Output of a DFT surrogate for materials that may not exist (not calculations)

ML-r2SCAN meta-GGA run on Fe3Ni15Ge4PdPt [P4/nmm] finished: plasma frequency = 3.39 eV
ML-r2SCAN meta-GGA run on strontium chromium iron phosphide (SrCrFeP2) [I-4m2] finished: plasma frequency = 1.52 eV
ML-r2SCAN meta-GGA run on BaCa2Ga2Sn3 [R-3] finished: plasma frequency = 1.41 eV
ML-r2SCAN meta-GGA run on nickel copper phosphide (Ni2CuP2) [C2/m] finished: plasma frequency = 4.59 eV
ML-r2SCAN meta-GGA run on YNiAl3 intermetallic [Pnma] finished: plasma frequency = 3.65 eV
ML-r2SCAN meta-GGA run on Ti7Mn7Fe7IrAu15 [F-43m] finished: plasma frequency = 2.91 eV
ML-r2SCAN meta-GGA run on potassium palladium silicide (K6PdSi2) [R-3m] finished: plasma frequency = 1.72 eV
ML-r2SCAN meta-GGA run on Ca3HfPt4 intermetallic [P4/mmm] finished: plasma frequency = 4.85 eV
ML-r2SCAN meta-GGA run on MoRu2ScTa3V [P3m1] finished: plasma frequency = 4.03 eV
ML-r2SCAN meta-GGA run on La4Rh6Ru2TaV3 [R3m] finished: plasma frequency = 2.51 eV
ML-r2SCAN meta-GGA run on MgRhZn intermetallic [Cm] finished: plasma frequency = 4.73 eV
ML-r2SCAN meta-GGA run on CoRu2Rh intermetallic [I4/mmm] finished: plasma frequency = 5.12 eV
ML-r2SCAN meta-GGA run on Hf4BaIn intermetallic [P4/mmm] finished: plasma frequency = 3.19 eV
ML-r2SCAN meta-GGA run on Ti4Al5V8Ir2 [Amm2] finished: plasma frequency = 1.61 eV
ML-r2SCAN+rVV10 run on As4Cs3In6Sb2 [Immm] finished: plasma frequency = 2.04 eV
ML-r2SCAN meta-GGA run on Ca2Mg12In7 intermetallic [P-3] finished: plasma frequency = 3.85 eV